Estimates from a network trained on simulations for possibly hypothetical materials (not simulated directly)

an ML model of the study of adsorption in HSE06 (starting from r2SCAN's structures) predicts that a (112)-oriented surface of Co₅Ga₂Sb [I4/mcm] has an E_ads(H) from HSE06 of -0.72 eV.
ML-r2SCAN with HSE06 band edges predicts that TiCo2 on InGaAs2(110) (remark: this method failed a lab check) has an Ec − EF at the interface of -0.20 eV.
an ML model of the study of adsorption in HSE06 (starting from r2SCAN's structures) predicts that a (010)-oriented surface of KNa₃Ni₈Co₄O₁₆ [Cmmm] has an E_ads(H) from HSE06 of -0.32 eV.
ML-GGA-PBEsol gives CuCdSe₂ [I4̄2d] an E_f of -0.27 eV atom⁻¹.
ML-r2SCAN with HSE06's shift predicts that amorphous Se-Te (22 at.% Te, balance Se) (remark: a learned potential made the glass; this method failed a lab check) has an estimated optical band gap (Tauc) of 1.04 eV.
ML-HSE06 on a learned potential's paths predicts that migration of the Cu vacancy in CuScO₂ [R3̄m] (ion charge: 1, path: the easiest) has a diffusion barrier of 1.16 eV.
ML-r2SCAN+rVV10 with HSE06 band edges gives cubic RbMnF₃(100) on a tetragonal Sr₄As₂O(001) substrate a valence band lineup (RbMnF₃ measured from Sr₄As₂O) of -3.22 eV.
ML-r²SCAN predicts that a (112̄0)-oriented surface of CeMg₂Cu₉ [P6₃/mmc] has a surface energy of 1.44 J m⁻².
ML-r²SCAN predicts that Ca₄IrIn₁₂ [Im3̄m] has an estimated E_gap of 0.00 eV.
ML-r²SCAN predicts that Sn₉ZrO₁₁ [P4] has a high-frequency dielectric constant ε∞ (r2SCAN) of 6.38.
ML-r2SCAN with HSE06 band edges gives the point defect V(In) in Ca₂InNbO₆ [Fm3̄m] (at the allowed chemical potentials that minimize its formation energy) (remark: further charges may be stable) a formation energy for EF in the middle of the band gap of 1.02 eV.
ML-r2SCAN+rVV10 with HSE06 band edges predicts that CsCl-type NdHg(100) on top of cubic Y₂O₃(110) (remark: this method failed a lab check; 4f levels left out) has an Ec − EF at the interface of 0.80 eV.
ML-r²SCAN predicts that a (112̄0)-oriented surface of Bi₃CuSiSe₇ [P6₃] has a valence band maximum below the vacuum level of 4.93 eV.
ML-r2SCAN+rVV10 gives P42/mnm CrO2(100) on Pnnm CrB4(101) (remark: this method failed a lab check) a W_sep of 3.07 J m⁻².
ML-r²SCAN predicts that a single sulfur impurity atom in Mn [Im3̄m] has an enthalpy of dissolution of the solute from its elemental form of -0.11 eV.
ML-r²SCAN predicts that amorphous Si-Sb-Hf-S (30 at.% Sb, 9 at.% Hf and 5 at.% S, balance Si) (remark: a learned potential made the glass) has a static relative permittivity εr of 19.4.
ML-r²SCAN predicts that the point defect V(Nd)× in Nd₃WSe₆(BSe₃) [P6₃] (neodymium chemical potential at its upper limit) has a formation enthalpy of 7.56 eV.
ML-r²SCAN predicts that C₁₀H₂₀N₂O₈ [Pc] (300 K) has a kL (no isotope scattering) of 1.50 W m⁻¹ K⁻¹.
ML-r²SCAN gives Na2HgGeS4 [I-42m] a mh of 1.26 m0.
ML-r2SCAN+rVV10 with HSE06 band edges gives Fm-3m Cu(100) on Imma SiB3(110) (remark: this method failed a lab check) an Ec − EF at the interface of 1.01 eV.
ML-HSE predicts that Cu3CoSe4 [P-43m] has an estimated E_gap of 0.00 eV.
ML-HSE06 + SOC predicts that an AlAs₁₋ₓSbₓ (x = 0.4375)/In₀.₅Al₀.₁₂₅Ga₀.₃₇₅As₀.₈₁₂₅Sb₀.₁₈₇₅ heterostructure (substrate: In₀.₂₅Ga₀.₇₅As(001)) (remark: this method failed a lab check) has a valence band lineup (AlAs₀.₅₆₂₅Sb₀.₄₃₇₅ measured from In₀.₅Al₀.₁₂₅Ga₀.₃₇₅As₀.₈₁₂₅Sb₀.₁₈₇₅) of -0.26 eV.
ML-r2SCAN+rVV10 with HSE06 band edges predicts that orthorhombic Ag₃Sn(100) on top of trigonal Ge₂As₂Te₅(0001) (remark: this method failed a lab check) has an Ec − EF at the interface of -0.01 eV.
ML-r2SCAN+rVV10 gives amorphous SiAlCaON (20.1 at.% Si, 16 at.% Al, 4.9 at.% Ca, 39 at.% O and 20.1 at.% N) (remark: a learned potential made the glass) a per-atom formation energy of -2.43 eV atom⁻¹.
ML-r2SCAN with HSE06 band edges predicts that the point defect Y(Ca) in Ca₂Si [Pnma] (remark: further charges may be stable) has an ε(+/0) − Ev of 0.70 eV.
ML-r2SCAN+rVV10 with HSE06 band edges gives cubic SrF₂(111) on an orthorhombic Sc₂Te₃(001) substrate a valence band lineup (SrF₂ measured from Sc₂Te₃) of -5.93 eV.
ML-r2SCAN+rVV10 with HSE06 band edges predicts that F-43m BeS(110) on F-43m SiC(110) has a valence band lineup (BeS measured from SiC) of -0.52 eV.
ML-r2SCAN+rVV10 gives a (100)-oriented surface of Y₆Pu₂N [C2/m] a surface energy of 1.15 J m⁻².
ML-r²SCAN predicts that LaPtNbO₆ [P312] has a high-frequency dielectric constant ε∞ of 5.29.
ML-r2SCAN+rVV10 predicts that amorphous zirconium silicon aluminum titanium oxide (Si/(Zr+Si+Al+Ti) = 0.38, Al/(Zr+Si+Al+Ti) = 0.13, Ti/(Zr+Si+Al+Ti) = 0.04) (remark: a learned potential made the glass) has a Young's modulus of 99 GPa.
ML-HSE06 with spin-orbit coupling where it matters, over all directions gives LaAgTa₂O₇ [Imma] an average electron effective mass of 0.62 m0.
ML-r²SCAN predicts that AgAl₆ [R3̄m] has a Drude plasma frequency of 8.83 eV.